compound & symmetry & system & theory & remark & result \\
\hline
GeC2H4F4 (1-10) surface & P-1 & - & ML-r2SCAN+rVV10 & - & γ_surf 0.13 J/m² \\
GaCa3N3 (0001) surface & P63/m & - & ML-r2SCAN & - & VBM depth below vacuum 4.10 eV \\
film of La2O2Te(101) [I4/mmm] on SrH2(001) [Pnma] & - & - & ML-r2SCAN+rVV10 with HSE06 band edges & - & valence band offset Ev(La2O2Te) − Ev(SrH2) 1.24 eV \\
La3SbPN & P21/m & - & ML-HSE06 & - & estimated VBM–CBM gap 0.15 eV \\
Ti4CO & Imma & - & ML-r2SCAN & - & modulus of rigidity 77 GPa \\
Re(0001)/HfO2(100) (polar orthorhombic hafnia structure) interface & - & - & ML-r2SCAN+rVV10 with HSE06 band edges & - & barrier height ΦBn 2.09 eV \\
non-crystalline Ge0.7La0.1Lu0.11Bi0.09Ox & - & - & ML-r2SCAN+rVV10 & a learned potential made the glass & mass density (ρ) 5.34 g/cc \\
GaInSr2O5 & P21/c & at a temperature of 300 K & ML-r2SCAN & - & lattice thermal conductivity κl in the absence of isotopic disorder 2.86 W/mK \\
Pr2O2Te & P-3m1 & at a temperature of 300 K & ML-r2SCAN & - & lattice thermal conductivity κl in the absence of isotopic disorder 10.7 W/mK \\
CaB2TeO6 & P32 & Be(B) center & ML-r2SCAN with HSE06 band edges & further charges may be stable & charge-state transition level (+/0) referenced to the VBM 0.75 eV \\
CoSbCu & P3m1 & - & ML-r2SCAN & - & E_form 0.13 eV atom⁻¹ \\
GeSe(001) [Pnma] on ThNiSn(110) [F-43m] & - & - & ML-r2SCAN+rVV10 & this method failed a lab check & work of separation per unit area 1.63 J/m² \\